Q: What does ML-DFT (r2SCAN) give for Ir$_2$MoMg [I4/mmm, No. 139]?
A: The Drude plasma frequency is 5.75 eV.

Q: What does ML-DFT (r2SCAN) give for Sb$_3$Hg [Fm$\bar{3}$m, No. 225]?
A: The Drude plasma frequency is 9.09 eV.